{"compound": "44.9ZrO2–17.9La2O3–26.9ZnO–10.3Bi2O3 glass (mol%)", "method": "ML-r2SCAN meta-GGA", "remark": "a learned potential made the glass", "static dielectric constant": 24}
{"compound": "35.3B2O3–49.6SiO2–15La2O3 glass (mol%)", "method": "ML-r2SCAN+rVV10", "remark": "a learned potential made the glass", "density [g/cm³]": 3.2}
{"compound": "orthorhombic Pd8Sc5Sn6YZn2", "space_group": "Amm2, orthorhombic", "method": "ML-r2SCAN meta-GGA", "predicted band gap [eV]": 0.0}
{"compound": "rhombohedral sodium cobalt fluoride (NaCoF6)", "space_group": "R-3, rhombohedral", "system": "(01-12) surface plane", "method": "ML-r2SCAN meta-GGA", "ionization potential [eV]": 9.2}
{"compound": "orthorhombic CaCuF6OV", "space_group": "Ima2, orthorhombic", "method": "ML-r2SCAN meta-GGA", "predicted band gap [eV]": 0.6}
{"compound": "Tl3Si26", "space_group": "P3m1", "method": "ML-r2SCAN meta-GGA", "shear modulus [GPa]": 47}
{"compound": "monoclinic Li2Mg3S6Si", "space_group": "C2/m, monoclinic", "method": "ML-HSE06 hybrid DFT", "predicted band gap [eV]": 2.9}
{"compound": "monoclinic thorium titanium vanadium oxide (Th5Ti3V2O25)", "space_group": "Cc, monoclinic", "method": "ML-r2SCAN meta-GGA", "predicted band gap [eV]": 1.1}